ML-r2SCAN predicts that the ZnSe (001)–Sm interface has an interface energy of -3.38 J/m². ML-r2SCAN gives ZrRh3 on CdSe(10-10) an interface energy of 0.47 J/m².